Learned estimates of DFT results for possibly hypothetical materials (not first-principles results)

formula, space group, functional, separation of the two highest valence bands in the VBM spin channel [eV]
LaMnInSe3, P21/m, ML-r2SCAN+rVV10, 0.19
RbK2CrH6, Pnnm, ML-r²SCAN, 0.00
Rb2Co3S4, Fmmm, ML-r²SCAN, 0.05
Cs2MnO2, P-3m1, ML-r2SCAN+U, 0.00